# Surrogate-model predictions for possibly hypothetical materials

compound	space group	theory	predicted band gap E<sub>g</sub> [eV]
La2Pd4CuRh3	P-4m2	ML-r2SCAN	0.00